Estimates for ideal, clean interfaces

1. hexagonal Zn(0001) with a NaTl-type LiGa(111) overlayer: ML-estimated r2SCAN+rVV10 work of separation per unit area 1.16 J/m²
2. Pm-3m LuMg(111) on R-3c Ga2O3(10-11): ML-estimated r2SCAN+rVV10 (remark: this method failed a lab check: work of separation) work of separation per unit area 3.95 J/m²
3. trigonal AlPO4(10-10) with a rhombohedral NaNO3(10-11) overlayer: ML-estimated r2SCAN+rVV10 work of separation per unit area 0.87 J/m²
4. orthorhombic perovskite-type YAlO3(100) covered by Ag(111): ML-estimated r2SCAN+rVV10 (remark: this method failed a lab check: a work of adhesion's change between two substrates) interface separation energy 0.9 J/m²
5. cubic Cu3TaSe4(100) with a cubic Co2MnGa(100) overlayer: ML-estimated r2SCAN+rVV10 (remark: this method failed a lab check: work of separation) work of separation per unit area 1.74 J/m²
6. Fm-3m Ag(110) on Fm-3m PbS(100): ML-estimated r2SCAN+rVV10 (remark: this method failed a lab check: work of separation) work of separation per unit area 1.11 J/m²
7. cubic SrSe(100) with a tetragonal BAsO4(100) overlayer: ML-estimated r2SCAN+rVV10 work of separation per unit area 0.45 J/m²
8. rhombohedral GeTe(11-20) with a cubic Bi2Sn2O7(110) overlayer: ML-estimated r2SCAN+rVV10 work of separation per unit area 0.51 J/m²
9. fcc Co(110) with a trigonal Ti6O(0001) overlayer: ML-estimated r2SCAN+rVV10 work of separation per unit area 5.54 J/m²
10. P-31m Li2ZrF6(10-10) on R-3c GaBO3(10-11): ML-estimated r2SCAN+rVV10 work of separation per unit area 0.72 J/m²
11. L12 ScRh3(111) with a tetragonal NbPd3(112) overlayer: ML-estimated r2SCAN+rVV10 work of separation per unit area 4.65 J/m²
12. CrB-type NbB(111) covered by AgMg(110): ML-estimated r2SCAN+rVV10 (remark: this method has passed no lab check, and failed one on pairs that react) interface separation energy 2.62 J/m²
13. orthorhombic FeAl3Si2(001) with a fcc Pt(110) overlayer: ML-estimated r2SCAN+rVV10 work of separation per unit area 5.76 J/m²
14. rhombohedral RbPrSe2(0001) with a tetragonal Ta2Ni(110) overlayer: ML-estimated r2SCAN+rVV10 (remark: this method failed a lab check: work of separation) work of separation per unit area 0.57 J/m²
15. monoclinic Pt3Si(110) with an α2-Ti3Al(10-10) overlayer: ML-estimated r2SCAN+rVV10 work of separation per unit area 5.14 J/m²
16. Mg-terminated cubic perovskite-type KMgF3(001) covered by Sc(0001): ML-estimated r2SCAN+rVV10 (remark: this method failed a lab check: a work of adhesion's change between two substrates) interface separation energy 0.9 J/m²